# Surrogate-model predictions for materials that may not exist

| Crystal | Functional | Remark | Valence band discontinuity ΔE_v (positive if higher in the film) [eV] |
|---|---|---|---|
| Pna21 MgSiN2(010) on Fm-3m ScN(100) | ML-r2SCAN+rVV10 with HSE06 band edges | - | -1.34 |
| BaSnO₃(110) (Pm-3m)/NbO₂(101) (I4₁/a) | ML-r2SCAN+rVV10 with HSE06 band edges | - | -2.37 |
| SrNb₂O₆(010) (P2₁/c)/C(111) (Fd-3m) | ML-r2SCAN+rVV10 with HSE06 band edges | - | -2.06 |
| K₂PtCl₆(111) (Fm-3m)/InP(111)A (F-43m), fit 3 | ML-r2SCAN+rVV10 with HSE06 band edges | - | -1.94 |
| BaNiF₆(11-20) (R-3m)/TiPtSn(100) (F-43m) | ML-r2SCAN+rVV10 with HSE06 band edges | - | -3.30 |
| GaO₂H(100) (Pnma)/KBrO₃(11-20) (R3m) | ML-r2SCAN+rVV10 with HSE06 band edges | - | -0.35 |
| KErS₂(10-14) (R-3m)/GdTaO₄(001) (P2/c) | ML-r2SCAN+rVV10 with HSE06 band edges | 4f levels left out | 2.56 |
| SiO₂(100) (I-42d)/GdAlO₃(100) (Pnma) | ML-r2SCAN+rVV10 with HSE06 band edges | 4f levels left out | -1.40 |
| CoCr₂O₄(100) (Fd-3m)/K₂Se(110) (Fm-3m) | ML-r2SCAN+rVV10 with HSE06 band edges | - | -0.45 |
| Fm-3m SrS(100) on F-43m GaAs(110), fit 2 | ML-r2SCAN+rVV10 with HSE06 band edges | - | -1.04 |
| LaP(100) (Fm-3m)/MgO(100) (Fm-3m) | ML-r2SCAN+rVV10 with HSE06 band edges | - | 2.95 |
| PbZrO₃(001) (Pbam)/ZnSe₂(100) (Pa-3) | ML-r2SCAN+rVV10 with HSE06 band edges | - | -0.93 |
| MnTiO₃(10-14) (R-3)/Cs₂SnCl₆(110) (Fm-3m) | ML-r2SCAN+rVV10 with HSE06 band edges | - | 2.03 |
| MoO₃(100) (Pnma)/HfZrO₄(001) (P2₁) [ferroelectric hafnia (100)] | ML-r2SCAN+rVV10 with HSE06 band edges | - | -1.38 |
| MoSe₂(0001) (P6₃/mmc)/Te₄O₉(0001) (R-3) | ML-r2SCAN+rVV10 with HSE06 band edges | - | 2.10 |
| F-43m AlAs(100) on Pm-3m SrMnO3(100) | ML-r2SCAN+rVV10 with HSE06 band edges | - | 1.24 |